- zircon-type HfSiO4(100)/GdOSe(110) [Cmce] heterointerface: ML-r2SCAN+rVV10 with HSE06 band edges (remark: 4f levels left out) hole barrier from HfSiO4 into GdOSe -4.1 eV